| Formula | Symmetry | Functional | Logarithmic derivative of the magnetic moment with respect to volume |
|---|---|---|---|
| CoRh4Ge2 | R-3m | ML-r2SCAN | 0.78 |
| CeCoP2 | P4/nmm | ML-r2SCAN | 3.14 |
| CaCoPC | P4/nmm | ML-r2SCAN | 5.43 |
| FeO10Ti4Zn | Amm2 | ML-r2SCAN+U | 0.05 |